Compound & Space group & System & Theory & Remark & Result \\
\hline
Cd2C3O8 & P21 & (102) surface, from the bulk band edges & ML-HSE06 & - & ionization potential 8.24 eV \\
BGGS (BaGa$_2$GeS$_6$) & P1, no. 1 & - & ML-r²SCAN & - & compression modulus 34.4 GPa \\
Sc$_6$CrPd$_2$Se$_4$I$_4$ & P$\bar{3}$m1, no. 164 & - & ML-r²SCAN & - & intraband plasma frequency 1.60 eV \\
Pd(001) on PbO(001) & - & - & ML-r²SCAN+rVV10 with HSE06 band edges & - & n-type barrier height 0.94 eV \\
CoGa$_3$(001) on a MgTa$_2$O$_6$(101) substrate & - & - & ML-r²SCAN+rVV10 with HSE06 band edges & this method failed a lab check & n-type barrier height 0.67 eV \\
Hf2TaB6 & P6/mmm & - & ML-r²SCAN & - & intraband plasma frequency 6.84 eV \\
KAgZnTe$_2$ & I$\bar{4}$m2, no. 119 & temperature: 300 & ML-r²SCAN+rVV10 & - & average LTC at 300 K excluding isotope scattering, from r2SCAN Boltzmann transport calculations 0.55 W m-1 K-1 \\
a-(SnO$_2$)$_{0.764}$(SiO$_2$)$_{0.105}$(Bi$_2$O$_3$)$_{0.047}$(WO$_3$)$_{0.084}$ & - & - & ML-r²SCAN+rVV10 & a learned potential made the glass & E$_{form}$ -1.87 eV atom⁻¹ \\
Sc$_2$Sn$_2$O$_7$ & Pmmn, no. 59 & - & ML-HSE06 & - & predicted electronic band gap 3.80 eV \\
MgIn2S4 & R-3m & (0001) surface & ML-r²SCAN+rVV10 & - & ionization potential 5.81 eV \\
rhombohedral Ge1 Nd1 Pd2 & No. 166 & - & ML-r²SCAN & - & ρ(300 K) 29.5 μΩ cm \\
Tl$_3$Cr$_4$W$_5$O$_{24}$ & P312, no. 149 & - & ML-r²SCAN+U & - & predicted electronic band gap 0.32 eV \\
Cs$_3$InI$_4$ & Cmmm, no. 65 & - & ML-r²SCAN+rVV10 & - & formation enthalpy -1.43 eV atom⁻¹ \\
NaBr·2H$_2$O & P2$_1$/c, no. 14 & - & ML-r²SCAN+rVV10 & - & predicted electronic band gap 4.93 eV \\
Al$_2$O$_3$–La interface & - & - & ML-r²SCAN & a learned potential made the glass & work of separation W$_{sep}$ without relaxation 3.19 J/m2 \\
tantalum metal (Ta) & Im$\bar{3}$m, no. 229 & isolated Se impurity & ML-r²SCAN & - & enthalpy of solution from the pure element 0.08 eV \\